Estimates for ideal, clean interfaces

According to ML-estimated r2SCAN+rVV10, rhombohedral CuGaO2(01-12) on top of cubic PbS(111) has an interfacial work of separation of 0.4 J/m^2.
According to ML-estimated r2SCAN+rVV10, rhombohedral Pt3Te4(0001) on top of tetragonal PtS(101) (remark: this method failed a lab check: work of separation) has an interfacial work of separation of 0.7 J/m^2.
At the ML-estimated r2SCAN+rVV10 level, cubic Mo3Ga(100) on top of tetragonal TiGa3(001) shows an interfacial work of separation of 4 J/m^2.
At the ML-estimated r2SCAN+rVV10 level, monoclinic TiS3(001) on top of monoclinic As2Se3(010) shows an interfacial work of separation of 0.3 J/m^2.
At the ML-estimated r2SCAN+rVV10 level, CuPd(110) on a NbB(010) substrate (remark: this method has passed no lab check, and failed one on pairs that react) shows an interfacial work of separation of 4.2 J/m^2.
At the ML-estimated r2SCAN+rVV10 level, tetragonal TaRu(101) on top of cubic YMg(110) shows an interfacial work of separation of 3.2 J/m^2.
According to ML-estimated r2SCAN+rVV10, cubic Pd(110) on top of orthorhombic Sc2Se3(001) (remark: this method failed a lab check: work of separation) has an interfacial work of separation of 2.1 J/m^2.
According to ML-estimated r2SCAN+rVV10, orthorhombic CaCl2(010) on top of cubic K2S(110) has an interfacial work of separation of 0.6 J/m^2.
According to ML-estimated r2SCAN+rVV10, orthorhombic Cs2Se3(110) on top of trigonal Li2CeP2(0001) has an interfacial work of separation of 0.4 J/m^2.
At the ML-estimated r2SCAN+rVV10 level, P63mc Ru7B3(0001) on Pm-3n Nb3Te(111) shows an interfacial work of separation of 5.6 J/m^2.
At the ML-estimated r2SCAN+rVV10 level, P6/mmm NbAu2(11-20) on Fm-3m ZrB12(100) shows an interfacial work of separation of 3.6 J/m^2.
According to ML-estimated r2SCAN+rVV10, cubic ErSb(100) on top of TiSi2(001) (Cmcm) has an interfacial work of separation of 1.3 J/m^2.
According to ML-estimated r2SCAN+rVV10, rhombohedral KBrO3(11-20) on top of monoclinic NdS2(100) has an interfacial work of separation of 0.8 J/m^2.
According to ML-estimated r2SCAN+rVV10, cubic Ta(110) on top of tetragonal ZnSnP2(110) (remark: this method failed a lab check: work of separation) has an interfacial work of separation of 3 J/m^2.